Machine-learning estimates, not calculations

Calculations on Ge_i-C_i in diamond-cubic Ge with ML-HSE06 (remark: shallow levels aren't counted) yield a (0/+1) thermodynamic transition level above the valence band edge of 0.32 eV.
With ML-predicted HSE06, we obtain for interstitial Cu next to interstitial F in cubic Y2O3 (Ia-3) (remark: shallow levels aren't counted) a (0/+1) thermodynamic transition level above the valence band edge of 2.44 eV.